These calculated values have been blurred a little, so none is exact.

Our approximate DFT-HSE06 estimate of the Em along [0 0 1] for Ni_i migration in disilicon dinitride oxide (Cmc21, orthorhombic, q=0) is about 0.8 eV.
Next is K_i migration in yttrium aluminium garnet (Ia-3d, garnet, q=+1) (remark: 1 of the search's elastic bands or relaxations gave no result, which could hide a lower path), where approximate DFT-HSE06 puts the energy barrier for three-dimensional migration at 1.3 eV.
Property: migration barrier in the (0 0 1) plane; system: vacancy-assisted diffusion of substitutional F on O sites in lanthanum sesquioxide (P-3m1, hexagonal, q=+3) (remark: The guest and the vacancy have formal charges of one sign, so they may repel, and be kept together only by the definition); approximate DFT-r2SCAN value: 0.32 eV.
Approximate DFT-HSE06 | Be_i migration in moly disulfide (P63/mmc, bulk 2H, q=+2) | migration barrier in the (0 0 1) plane | 0.6 eV
If you need the energy barrier for three-dimensional migration for Ti_i migration in gallium monophosphide (F-43m, zinc-blende, q=+1, unpaired electrons: 3), approximate DFT-HSE06 gives 2.0 eV.
